Formula; Functional; Contact potential difference (CPD) [eV]
P6/mmm CoSn(0001) on Pm-3m ZrRh3(111); ML-r2SCAN+rVV10; 0.14
Zn (0001) (P63/mmc) covered by Rh2P (111) (Fm-3m); ML-r2SCAN+rVV10; 0.44